Machine-learning estimates, not calculations

| Formula | Case | Theory | Binding energy (attraction positive) for N_i(-3) + Na_i(+1) → N_i–Na_i(-2) [eV] |
|---|---|---|---|
| monoclinic HfO2 | interstitial N next to interstitial Na | ML-predicted HSE06 | 1.17 |